{"formula": "triclinic Ti28H16Ni2N4O8", "sg": "P-1", "xc": "ML-hybrid DFT (HSE06)", "predicted bandgap [eV]": 0.00}
{"formula": "CuAc2IrO6", "sg": "R-3", "xc": "ML-hybrid DFT (HSE06)", "predicted bandgap [eV]": 0.87}